Rough figures, taken from calculations and perturbed at random.

The interface segregation energy E_seg with respect to bulk Si obtained with approximate r2SCAN for O as an interstitial at the interface of Ge on Si(001) (1.69×10¹⁴ per cm²) (remark: a nearly equal site gives another shift) is -0.1 eV.
The approximate HSE06 number for the interface segregation energy E_seg with respect to bulk Ge of B_Ge or B_Si at the Ge/Si(110) interface (1.59×10¹⁴ cm⁻²) is 0.17 eV.
The approximate HSE06 data give the interface segregation energy E_seg with respect to bulk Si for substitutional Mg on Ge or Si sites at the Si0.75Ge0.25/Si(001) interface (1.69×10¹⁴ cm⁻²) (remark: the alloy is an ordered stand-in) as about -0.29 eV.
Going by approximate HSE06, the interfacial segregation energy relative to bulk In0.5Al0.5As for substitutional Te on the As site at the In0.5Al0.5As/In0.5Ga0.5As(001) interface (1.44×10¹⁴ cm⁻²) should be about -0.14 eV.
Approximate r2SCAN puts the interfacial segregation energy relative to bulk GaAs for substitutional P on the As site at the Al0.25Ga0.75As/GaAs(001) interface (0.78×10¹⁴ cm⁻²) at 0.07 eV.
